Approximate values from a learned model for materials that may not exist

At the ML-HSE06 level, chlorine at the oxygen position (Cl_O) in Ba2TiO4 in P21/c (remark: further charges may be stable) shows an E(0/+) - E_VBM of 4.35 eV.
According to ML-PBEsol, Hf8Ti4BeZn2Sb6 in C2/m has a bulk modulus B0 of 127 GPa.